Task: estimate the ML-r²SCAN with HSE06 band edges result for a Bi monovacancy in BiCu2SbS4 (Pm) (growth conditions most conducive to defect formation) (remark: further charges may be stable).
Answer: defect formation energy with E_F halfway between the VBM and CBM 0.94 eV